Machine-learning estimates

formula & symmetry & method & interband contribution to ε$_{2}$ at 1.25 eV \\
\hline
tetragonal Sr$_{5}$Cu$_{4}$Ag & P4/mmm, tetragonal & ML-DFT (r2SCAN) & 4.7 \\
rhombohedral RhCuBi$_{6}$ & R$\bar{3}$, rhombohedral & ML-r2SCAN+rVV10 & 52 \\
orthorhombic DyGa$_{3}$ & Pnma, orthorhombic & ML-DFT (r2SCAN) & 41 \\
Sr2Pd3Ge2 & P-6m2 & ML-DFT (r2SCAN) & 13 \\
Ti3Re2 & I4/mmm & ML-DFT (r2SCAN) & 21 \\
rhombohedral Ba$_{3}$Rh$_{8}$Ga & R3m, rhombohedral & ML-DFT (r2SCAN) & 40 \\
orthorhombic Y$_{3}$BiBPt$_{2}$N$_{3}$ & Amm2, orthorhombic & ML-DFT (r2SCAN) & 9 \\
tetragonal NbRu$_{2}$Ga$_{5}$ & I4/mmm, tetragonal & ML-DFT (r2SCAN) & 28 \\